# Estimates from a network trained on simulations for real and hypothetical materials

When Ba2Zn3Ni4Ge5 (space group Fmm2) is calculated with ML-r²SCAN (remark: without LO-TO splitting), the top optical phonon is 273 cm⁻¹.
When NaLi2YCr6S12 (space group P21) is calculated with ML-r²SCAN, the mean electron mass is 2.51 electron masses.